Output of a DFT surrogate for real and hypothetical materials (not first-principles results):

We ran ML-HSE06 hybrid DFT on Cu2Sc2Si4O13 in P21/m and found that its ε<sub>inf</sub> is 3.01.
When glassy Ta<sub>0.72</sub>B<sub>0.28</sub>O<sub>2.22</sub> is calculated with ML-r2SCAN meta-GGA (remark: a learned potential made the glass), the low-frequency dielectric constant is 14.4.
We ran ML-r2SCAN with HSE06 band edges on the point defect Bi<sub>Te</sub> in GeTe in P4<sub>2</sub>/m (in the growth limit that most favours this defect) (remark: further charges may be stable) and found that its formation energy with the Fermi level at midgap is 0.62 eV.
We ran an ML model of a learned potential on glassy Ge<sub>0.19</sub>Sb<sub>0.36</sub>S<sub>0.45</sub> and found that its volumetric mass density is 4.25 g/cm^3.